Rough figures, taken from calculations and perturbed at random.

Checked the approximate r2SCAN with HSE06 band edges hole barrier for a MgCu₂/α-Ga₂O₃(0001) stack (remark: this method failed its lab check) and got about 4.47 eV.
The approximate r2SCAN with HSE06 band edges hole barrier for Ni3Al on amorphous SiO2 (remark: a learned potential made the glass; doubtful) is about 4.78 eV.
In the approximate r2SCAN+rVV10 with HSE06 band edges description of the titanium monosilicide (001) (Pnma)/hafnium diselenide (0001) (P-3m1) contact (remark: this method failed a lab check: a barrier's change between two metals on one substrate), the hole barrier is 0.83 eV.
Density functional theory with approximate r2SCAN with HSE06 band edges puts the hole barrier for a PtSn/zinc oxide (000-1) stack (remark: this method failed its lab check) at 1.9 eV.
Based on approximate r2SCAN+rVV10 with HSE06 band edges, the hole barrier for the dysprosium(10-10) (P6₃/mmc)/lanthanum copper oxysulfide (001) (P4/nmm) contact (remark: this method failed a lab check: a barrier's change between two metals on one substrate; 4f levels left out) is estimated at about 1.09 eV.
We report the approximate r2SCAN+rVV10 with HSE06 band edges hole barrier for the platinum manganese (001) (P4/mmm)/silver zinc tin sulfide (001) (I-42m) contact (remark: this method failed a lab check: a barrier's change between two metals on one substrate) as 1.6 eV.
With approximate r2SCAN with HSE06 band edges, the hole barrier for a palladium/β-Ga₂O₃(010) stack (remark: this method failed its lab check) is 2.8 eV.
If approximate r2SCAN with HSE06 band edges is used for crystalline W₃Ca on an amorphous alumina substrate, with 4.5 interfacial O atoms per nm² (remark: a learned potential made the glass; doubtful), the resulting hole barrier is 5.0 eV.
If you need the hole barrier for the cobalt(0001) (P6₃/mmc)/InGaO₃(0001) (P6₃/mmc) contact (remark: this method failed a lab check: a barrier's change between two metals on one substrate), approximate r2SCAN+rVV10 with HSE06 band edges gives 2.07 eV.
We consider crystalline Mo₃ZrN₄ on an amorphous alumina substrate, with 4.5 interfacial O atoms per nm² (remark: a learned potential made the glass; doubtful), for which the approximate r2SCAN with HSE06 band edges hole barrier is 2.73 eV.
According to approximate r2SCAN+rVV10 with HSE06 band edges, the hole barrier for 1L-ZrS₃/nickel disilicide (110) (remark: this method failed a lab check: a barrier's change between two contacts, against spectra) equals about 1.9 eV.
Result for the HfSiS(001) (P4/nmm)/magnesium boron nitride (10-12) (P6₃/mmc) contact (remark: this method failed a lab check: a barrier's change between two metals on one substrate), approximate r2SCAN+rVV10 with HSE06 band edges level, hole barrier: 2.25 eV.
For the hafnium(0001) (P6₃/mmc)/RbHoO₂(10-14) (R-3m) contact (remark: this method failed a lab check: a barrier's change between two metals on one substrate; 4f levels left out), the approximate r2SCAN+rVV10 with HSE06 band edges hole barrier is 4.5 eV.
The short answer is that the approximate r2SCAN with HSE06 band edges hole barrier for a Hf₅Sn₃/4H-SiC(0001) stack (remark: this method failed its lab check) is 1.89 eV.
Here the hole barrier for crystalline PdRe on an amorphous zirconia substrate (remark: a learned potential made the glass; doubtful) is given by approximate r2SCAN with HSE06 band edges as 3.89 eV.
